Machine-learning estimates for known or invented materials (not calculations):

* amorphous As74Ta26 oxide: an ML model of a learned potential density 4.6 g cm⁻³
* amorphous Se85Mg15 oxide: an ML model of a learned potential density 3.6 g cm⁻³
* non-crystalline silicon strontium oxynitride (Sr/(Si+Sr) = 0.49, N/(N+O) = 0.4): an ML model of a learned potential density 3.7 g cm⁻³
* non-crystalline Te0.44Al0.34Y0.22O1.72: an ML model of a learned potential density 4.4 g cm⁻³
* non-crystalline Si0.07As0.36Te0.57: an ML model of a learned potential density 5.2 g cm⁻³
* non-crystalline Ge0.07Si0.14Se0.79: an ML model of a learned potential density 3.6 g cm⁻³
* non-crystalline Si0.58Y0.35La0.07O1.79: an ML model of a learned potential density 3.7 g cm⁻³
* non-crystalline Ti0.59Si0.33Sc0.08O1.96: an ML model of a learned potential density 3.4 g cm⁻³
* amorphous Se33S67: an ML model of a learned potential density 2.7 g cm⁻³
* amorphous Sr52Sb39Y9 oxide: an ML model of a learned potential density 4.5 g cm⁻³
* non-crystalline Si0.25Sb0.2Te0.3S0.25: an ML model of a learned potential density 3.8 g cm⁻³
* amorphous Sb56Mg39Ti5 oxide: an ML model of a learned potential density 4.2 g cm⁻³
* amorphous Al44As43Sr13 oxide: an ML model of a learned potential density 3.4 g cm⁻³
* non-crystalline As0.18Te0.55Se0.27: an ML model of a learned potential density 5.2 g cm⁻³
* amorphous Si34S47Te19: an ML model of a learned potential density 2.3 g cm⁻³
* amorphous As45Sb12S43: an ML model of a learned potential density 3.7 g cm⁻³
* non-crystalline La0.46Al0.2Si0.19Ti0.15O1.67: an ML model of a learned potential density 4.7 g cm⁻³
* non-crystalline Ge0.33As0.24Se0.43: an ML model of a learned potential density 4.5 g cm⁻³
* non-crystalline scandium silicon aluminum oxynitride (Si/(Sc+Si+Al) = 0.39, Al/(Sc+Si+Al) = 0.05, N/(N+O) = 0.27): an ML model of a learned potential density 3.4 g cm⁻³
* amorphous As43Si9Sb8Se40: an ML model of a learned potential density 4.2 g cm⁻³
* non-crystalline germanium aluminum magnesium oxynitride (Al/(Ge+Al+Mg) = 0.19, Mg/(Ge+Al+Mg) = 0.06, N/(N+O) = 0.36): an ML model of a learned potential density 3.7 g cm⁻³
* non-crystalline Ge0.21As0.28S0.51: an ML model of a learned potential density 3.1 g cm⁻³
* non-crystalline La0.55Mg0.25Si0.2O1.475: an ML model of a learned potential density 5.1 g cm⁻³
* amorphous Si56Mg44 oxynitride with 20% N: an ML model of a learned potential density 2.7 g cm⁻³
* amorphous Y59As25Mg11Ti5 oxide: an ML model of a learned potential density 4.7 g cm⁻³
* amorphous As70Mg30 oxynitride with 5% N: an ML model of a learned potential density 3.6 g cm⁻³
* non-crystalline Mg0.6Ta0.22Si0.18O1.51: an ML model of a learned potential density 4.5 g cm⁻³
* non-crystalline Si0.07As0.09Sb0.17Se0.21S0.46: an ML model of a learned potential density 3.5 g cm⁻³
* non-crystalline silicon magnesium tantalum oxynitride (Mg/(Si+Mg+Ta) = 0.45, Ta/(Si+Mg+Ta) = 0.08, N/(N+O) = 0.32): an ML model of a learned potential density 3.4 g cm⁻³
* non-crystalline Ge0.24Sb0.19Se0.57: an ML model of a learned potential density 4.7 g cm⁻³
* amorphous Si41Y32Al19Ti8 oxynitride with 36% N: an ML model of a learned potential density 3.8 g cm⁻³
* non-crystalline silicon magnesium titanium oxynitride (Mg/(Si+Mg+Ti) = 0.09, Ti/(Si+Mg+Ti) = 0.08, N/(N+O) = 0.39): an ML model of a learned potential density 2.7 g cm⁻³